Task: estimate the ML-DFT-r2SCAN result for Zr2ScAl2AgRu2 (Cmm2).
Answer: interband ε2 at 1 eV 31.4